Approximate values: calculated results with some random noise added.

In this work, the pair binding energy for neutral pair from neutral constituents (> 0 is attractive) for the complex formed by As on the Si site and Ga on the Si site in 4H-SiC at the approximate HSE06 level is 3.4 eV.
The approximate HSE06 result for the E(−/2−) - E_VBM of the complex formed by C on the As site and Cu on the Ga site in zinc blende GaAs is about 0.01 eV.
What does approximate r2SCAN with HSE06 band edges give for the Schottky barrier to the conduction band of Zr3In on GaP(001) (remark: this method failed its lab check)? 0.7 eV.
Our approximate r²SCAN estimate of the shift of the VBO and CBO (In0.5Ga0.5As − InP) for Bi in place of As or P at the interface of In0.5Ga0.5As on InP(001) (1.43×10¹⁴ per cm²) is 0.01 eV.
Approximate HSE06 puts the E(solute at interface) − E(solute in bulk AlAs) for Se_As at the AlAs/GaAs(001) interface (1.56×10¹⁴ per cm²) at about 0.10 eV.
Approximate r²SCAN metastable E(−/2−) - E_VBM for the complex formed by F on the O site and Ge on the La site in A-La2O3 (remark: the host may rearrange around F_O–Ge_La(-2)): about 3.3 eV.
As for Zn interstitial migration in 4H-SiC (neutral charge state), the migration energy in the (0 0 1) plane with approximate r²SCAN comes out at about 0.92 eV.
